1. Na3F8 (P21/c), (10-1) surface, from the bulk band edges: ML-HSE06 electron affinity (EA) 5.87 eV
2. (0001)-oriented Al2Ga2Fe2O9 surface (P-3c1), from the bulk band edges: ML-r²SCAN+U electron affinity (EA) 3.77 eV
3. Be4WN4 (R3m), (10-14) surface, from the bulk band edges: ML-HSE06 electron affinity (EA) 1.99 eV
4. (0 0 1)-oriented CaSO4 surface (Cmcm), from the bulk band edges: ML-HSE06 electron affinity (EA) 0.44 eV
5. (0 0 1)-oriented Cu2HgSiSe2S2 surface (C2), from the bulk band edges: ML-HSE06 electron affinity (EA) 4.20 eV
6. (10-10)-oriented TbYF6 surface (P321), from the bulk band edges: ML-r²SCAN (remark: 4f levels left out) electron affinity (EA) 1.20 eV
7. (0 0 1)-oriented LaTi6N9 surface (Cmcm), from the bulk band edges: ML-r²SCAN electron affinity (EA) 3.61 eV
8. (0 1 0)-oriented C4H10K2O12P4Zn2 surface (P-1), from the bulk band edges: ML-r²SCAN+rVV10 electron affinity (EA) 1.04 eV
9. Ba4ZnGe2S2O15 (P21/c), (011) surface, from the bulk band edges: ML-r²SCAN electron affinity (EA) 0.96 eV
10. (0 1 1)-oriented Y2PuO6 surface (P21/c), from the bulk band edges: ML-r²SCAN electron affinity (EA) 4.84 eV
11. (1 1 0)-oriented Cu3TaS4 surface (P-43m), from the bulk band edges: ML-HSE06 electron affinity (EA) 2.49 eV
12. (11-20)-oriented K6HgO4 surface (P63mc), from the bulk band edges: ML-HSE06 electron affinity (EA) 0.04 eV
13. (1 0 1)-oriented K2WOCl5 surface (Pnma), from the bulk band edges: ML-HSE06 electron affinity (EA) 3.59 eV
14. (1 0 0)-oriented KErCl4 surface (P2/c), from the bulk band edges: ML-r²SCAN+rVV10 (remark: 4f levels left out) electron affinity (EA) 1.70 eV
15. (1 0 1)-oriented CdZnGe2P4 surface (I-4), from the bulk band edges: ML-r²SCAN electron affinity (EA) 3.59 eV
16. (0 1 0)-oriented Sr2GaSbN4 surface (Pmn21), from the bulk band edges: ML-r²SCAN electron affinity (EA) 1.73 eV